{"compound": "LaBi2Te4I", "space_group": "R3m", "method": "ML-DFT-r2SCAN", "electronic dielectric constant": 12}
{"compound": "non-crystalline (HfO₂)₀.₆₆₇(Al₂O₃)₀.₁₃(ZrO₂)₀.₂₀₃", "method": "ML-DFT-r2SCAN", "remark": "a learned potential made the glass", "zero-frequency dielectric constant": 18}